Machine-learning estimates, not calculations

surrogate r2SCAN+rVV10 gives the Na(110)/TiO2(110) (brookite structure) interface (remark: this method failed a lab check: a work of adhesion's change between two substrates) a work of separation of 1.37 J/m².
surrogate r2SCAN+rVV10 predicts that CsCl(100) with a MoN(10-10) overlayer (remark: this method failed a lab check: work of separation) has a work of separation of 1.05 J/m².
surrogate r2SCAN+rVV10 gives KMgH3(100) with a NaBr(100) overlayer a work of separation of 0.23 J/m².
surrogate r2SCAN+rVV10 gives Sr3BiN(100) with a B6O(01-12) overlayer a work of separation of 2.01 J/m².
surrogate r2SCAN+rVV10 gives rhombohedral Ga2O3(01-12) with an AuSn(0001) overlayer (remark: this method failed a lab check: work of separation) a work of separation of 0.93 J/m².
surrogate r2SCAN+rVV10 gives V(110) with a SrAg5(11-21) overlayer a work of separation of 2.63 J/m².
surrogate r2SCAN+rVV10 gives Pm-3m Mg3NF3(100) on F-43m LuNiSb(110) a work of separation of 0.86 J/m².
surrogate r2SCAN+rVV10 predicts that Sr4P2O(101) with an YCo5(0001) overlayer (remark: this method failed a lab check: work of separation) has a work of separation of 2.07 J/m².
surrogate r2SCAN+rVV10 predicts that AlP(110) with a WC(10-10) overlayer (remark: this method failed a lab check: work of separation) has a work of separation of 2.05 J/m².
surrogate r2SCAN+rVV10 gives AlInP2(100) [zincblende (110)] with a TaN(10-11) [P-6m2] overlayer (remark: this method failed a lab check: work of separation) a work of separation of 2.77 J/m².
surrogate r2SCAN+rVV10 predicts that P63/mmc NiSb(10-10) on Fd-3m Si(111) (remark: this method failed a lab check: work of separation) has a work of separation of 1.81 J/m².
surrogate r2SCAN+rVV10 predicts that the Ir(001)/N-terminated TaN(11−21) (ε-TaN structure) interface (remark: this method has passed no lab check, and failed one on pairs that react) has a work of separation of 4.13 J/m².